Machine-learning estimates, not calculations

rhombohedral Zr3O (0001) deposited on L12 NbRh3 (111) | ML-r²SCAN+rVV10 | W_sep: 5.01 J/m²
cubic Xe (100) deposited on cubic C (111) | ML-r²SCAN+rVV10 | W_sep: 0.38 J/m²
TaN (10-10) (P-6m2) deposited on hexagonal ZrB2 (11-20) | ML-r²SCAN+rVV10 | W_sep: 2.57 J/m²
hexagonal CuS (0001) deposited on cubic V3Ge (111) | ML-r²SCAN+rVV10 | W_sep: 4.29 J/m²
hexagonal WC (10-10) deposited on CuAu-I-type MnPt (101) | ML-r²SCAN+rVV10 | W_sep: 3.49 J/m²
P63/mmc Ti3Al(0001) on Fd-3m LaNi2(111) | ML-r²SCAN+rVV10 | W_sep: 2.76 J/m²
CsCl-type YbPd (111) deposited on fcc Cu (111) | ML-r²SCAN+rVV10 | W_sep: 2.77 J/m²
tetragonal CuAu (001) deposited on hexagonal MoN (10-10) | ML-r²SCAN+rVV10 | W_sep: 3.33 J/m²
trigonal ZrTe2 (0001) deposited on cubic Ti2C (111) | ML-r²SCAN+rVV10 | W_sep: 2.2 J/m²
orthorhombic Ni2Si (100) deposited on orthorhombic HfSi (001) | ML-r²SCAN+rVV10 | W_sep: 4.2 J/m²
P63/mmc V2AlC(0001) on P42/mmc PtS(101) | ML-r²SCAN+rVV10 (remark: this method failed a lab check: work of separation) | W_sep: 3.71 J/m²
rhombohedral SbI3 (10-11) deposited on t-HfO2 (001) | ML-r²SCAN+rVV10 | W_sep: 0.43 J/m²
CsCl-type ErMg (110) deposited on orthorhombic HfSi2 (010) | ML-r²SCAN+rVV10 | W_sep: 3.07 J/m²
Mg (0001) in contact with MoN (0001) | ML-r²SCAN+rVV10 (remark: this method has passed no lab check, and failed one on pairs that react) | W_sep: 3.05 J/m²
Pm-3m ScAl3(100) on P63/mmc Cr2AlC(0001) | ML-r²SCAN+rVV10 | W_sep: 4.41 J/m²
orthorhombic Ir3Si4 (100) deposited on C49 ZrSi2 (021) | ML-r²SCAN+rVV10 | W_sep: 2.74 J/m²